Estimated by a model fitted to DFT

formula	functional	remark	work of separation [J/m²]
Hf3Al3C5 (0001)/RbNdSe2 (0001) interface	estimated r2SCAN+rVV10	this method failed a lab check: work of separation	0.3
HoTl (110)/TaC (100) interface	estimated r2SCAN+rVV10	-	2.1
MoGe2 (101)/La10Si8O3 (10-10) interface	estimated r2SCAN+rVV10	-	2.6
Fm-3m Ag(111) on Fd-3m ZrW2(110)	estimated r2SCAN+rVV10	-	3.1
Nb4AlC3 (0001)/BaS3 (100) interface	estimated r2SCAN+rVV10	this method failed a lab check: work of separation	3.9
P63mc CuI(10-10) on Fm-3m SrF2(111)	estimated r2SCAN+rVV10	-	0.3
NdGa2 (0001)/CuBSe2 (110) interface	estimated r2SCAN+rVV10	this method failed a lab check: work of separation	1.8
NiSi2 (111)/Pd3Sn (111) interface	estimated r2SCAN+rVV10	-	2.7
LaPb3 (111)/BAs (111)A interface	estimated r2SCAN+rVV10	this method failed a lab check: work of separation	1.8
hexagonal GaN (11-20)/NaMgF3 (101) interface	estimated r2SCAN+rVV10	-	1.5
Ni(111) on Li2CO3(001) (zabuyelite structure)	estimated r2SCAN+rVV10	this method failed a lab check: a work of adhesion's change between two substrates	0.5
NaInSe2 (01-12)/Ag2O3 (110) interface	estimated r2SCAN+rVV10	-	2.5